A fitted model's guesses for known or invented materials (not simulated directly):

ML-r2SCAN run on amorphous Si19Al5S66Te10 (remark: a learned potential made the glass) finished: static k value = 6.73